ML-r2SCAN+rVV10 predicts that Hf (0001) on a BAs (110) (zinc blende type) substrate has a film–substrate separation of 1.85 angstrom.